ML estimates for materials that may not exist.

Within ML-HSE06, an Al_{Mg} center in magnesium fluoride (MgF₂) (P4₂/mnm, no. 136) (remark: further charges may be stable) is found to have a donor ionization energy (+/0) of 1.23 eV.